1. KSb4O8 (I4/m), (001) surface: ML-DFT-r2SCAN work function Φ 4.48 eV
2. monoclinic Rb<sub>2</sub>Na<sub>3</sub>TlF<sub>6</sub> (No. 12): ML-DFT-r2SCAN m<sub>e</sub>* 1.09 mₑ
3. CuPd(110)/HfC(001) interface: ML-r2SCAN+rVV10 (remark: this method failed a lab check) ideal work of separation (W<sub>sep</sub>) 2.85 J/m²
4. monoclinic Rb<sub>4</sub>OCl (No. 15): ML-HSE06 with spin-orbit coupling estimated band gap 0.00 eV
5. single-layer HfSe<sub>2</sub> in contact with Pt(110): ML-r2SCAN+rVV10 unrelaxed separation energy per unit area 1.48 J/m²
6. amorphous zinc tungsten germanium oxide (W/(Zn+W+Ge) = 0.19, Ge/(Zn+W+Ge) = 0.17): ML-DFT-r2SCAN (remark: a learned potential made the glass) static relative permittivity ε<sub>r</sub> 12.0
7. triclinic C<sub>17</sub>H<sub>17</sub>ClN<sub>2</sub>O (No. 2): ML-r2SCAN+rVV10 (remark: without LO-TO splitting) highest Γ-point phonon frequency 3165 cm-1
8. Bi<sub>3</sub>Zr in contact with amorphous HfO<sub>2</sub>: ML-DFT-r2SCAN (remark: a learned potential made the glass; this method failed a lab check) effective work function (EWF) 3.92 eV
9. orthorhombic FeSc<sub>2</sub>O<sub>5</sub> (No. 63): ML-r2SCAN+U ΔH<sub>f</sub> -2.90 eV per atom
10. tetragonal Ru<sub>2</sub>PdIn (No. 123), (110) facet: ML-DFT-r2SCAN work function Φ 4.53 eV
11. amorphous Si69Sc19La12 oxide: ML-r2SCAN with HSE06's shift (remark: a learned potential made the glass; this method failed a lab check) estimated optical band gap (Tauc) 6.40 eV
12. monoclinic Ag2 Mg1 Pb1 S1 Te3 (No. 8): ML-r2SCAN+rVV10 rigidity modulus 10.7 GPa